# Output of a DFT surrogate for real and hypothetical materials

HfAg3F7 in Cm, (1 2 0) slab, from the bulk band edges | ML-r2SCAN | ionization energy 6.76 eV
a-Te42Si31Se27 | ML-r2SCAN with HSE06's shift (remark: a learned potential made the glass; this method failed a lab check) | estimated Tauc gap 1.46 eV
a-B0.8Hf0.2O1.6/GaP interface | ML-r2SCAN with hybrid band edges (remark: a learned potential made the glass; this method failed a lab check) | electron barrier 3.05 eV
ZrSc2N2 in Immm, (0 0 1) slab | ML-r2SCAN | surface energy 1.85 J/m2
Cu6ZrHf5 in Cmmm | ML-r2SCAN | plasma frequency 3.41 eV
Fe2Te2Se in Cc | ML-r2SCAN and r2SCAN+rVV10 | static permittivity 15.8
Ba2NF(10-14)/monoclinic MoO2(10-1) interface, coincidence cell 2 | ML-r2SCAN+rVV10 (remark: this method failed a lab check) | work of separation 1.12 J/m²
Zn0.875Mg0.125Se/Si0.75Ge0.25 on GaAs(001) | ML-HSE06 + SOC (remark: this method failed a lab check) | electron barrier from the first layer into the second -0.44 eV
InRuHf in P-62m, (11-21) slab | ML-RPBE | adsorption energy of S by RPBE -2.29 eV
amorphous Hf2Ta2O9 on GaAs | ML-r2SCAN with hybrid band edges (remark: a learned potential made the glass; this method failed a lab check) | electron barrier 1.54 eV
Al(100)/ML ZrSe3 contact | ML-r2SCAN+rVV10 | unrelaxed work of separation 1.03 J/m²
RuCa4O6 in R-3c, (Ru_Ca + Ca_Ru) defect complex, charge: 0 | ML-r2SCAN | energy to exchange two nearby atoms 2.72 eV